Estimates from a network trained on simulations (not calculations):

ML-DFT-r2SCAN run on gallium zirconium selenide (GaZr₄Se₈) (F4̄3m) (remark: without LO-TO splitting) finished: maximum zone-center phonon frequency (no LO-TO splitting) = 257 1/cm
ML-DFT-r2SCAN run on HMgGeSi2N5 (P21) (remark: without LO-TO splitting) finished: maximum zone-center phonon frequency (no LO-TO splitting) = 2544 1/cm
ML-DFT-HSE06 run on Ca2Sm7Ti7GeBr7O25 (P3) (remark: without LO-TO splitting) finished: maximum zone-center phonon frequency (no LO-TO splitting) = 887 1/cm
ML-DFT-r2SCAN run on LiLa₂P₄O₁₅ (C2/c) (remark: without LO-TO splitting) finished: maximum zone-center phonon frequency (no LO-TO splitting) = 1168 1/cm
ML-DFT-r2SCAN run on zirconium tantalum oxide (Zr₂Ta₂O₉) (P2/m) (remark: without LO-TO splitting) finished: maximum zone-center phonon frequency (no LO-TO splitting) = 880 1/cm
ML-r²SCAN+U run on yttrium iron oxide (YFeO₃) (Pnma) (remark: without LO-TO splitting) finished: maximum zone-center phonon frequency (no LO-TO splitting) = 654 1/cm
ML-DFT-r2SCAN run on thallium mercury fluoride (Tl₂HgF₄) (Pnma) (remark: without LO-TO splitting) finished: maximum zone-center phonon frequency (no LO-TO splitting) = 409 1/cm
ML-DFT-r2SCAN run on hafnium iridium hydride (HfIr₃H) (P4mm) (remark: without LO-TO splitting) finished: maximum zone-center phonon frequency (no LO-TO splitting) = 829 1/cm
ML-r²SCAN+U run on CaNiTi2O6 (P-1) (remark: without LO-TO splitting) finished: maximum zone-center phonon frequency (no LO-TO splitting) = 771 1/cm
ML-DFT-r2SCAN run on Ba2Ir(OH)8 (P21/c) (remark: without LO-TO splitting) finished: maximum zone-center phonon frequency (no LO-TO splitting) = 3775 1/cm
ML-DFT-r2SCAN run on silver magnesium gallium telluride (AgMg₂GaTe₄) (I4̄) (remark: without LO-TO splitting) finished: maximum zone-center phonon frequency (no LO-TO splitting) = 258 1/cm
ML-DFT-r2SCAN run on Ag₂GePtS₄ (Pmn2₁) (remark: without LO-TO splitting) finished: maximum zone-center phonon frequency (no LO-TO splitting) = 408 1/cm